| Formula | Space group | Functional | Hole effective mass [m_e] |
|---|---|---|---|
| AuN3O9 | P21/c, #14 | ML-r2SCAN+rVV10 | 10.0 |